Properties predicted by machine learning for known or invented materials

MnRh3Hf2 intermetallic (P-3m1); ML-DFT-r2SCAN; intraband plasma frequency: 3.75 eV
Mg2Mn4GaCu2 (R3m); ML-DFT-r2SCAN; enthalpy of formation: -0.04 eV per atom
gallium vanadate (GaVO4) (P2/c), point defect Li_i; ML-DD-RSH-CAM (remark: further charges may be stable); transition level ε(+/0) measured from the VBM: 2.57 eV
BeCo in contact with 4H-SiC(000-1); ML-DFT-r2SCAN; interfacial energy: 1.13 J m⁻²